Machine-learning estimates for materials that may not exist.

Crystal & Functional & Remark & Density [g/cm³] \\
\hline
amorphous Zr31Zn13Se42Te14 & ML-r2SCAN+rVV10 & a learned potential made the glass & 5.6 \\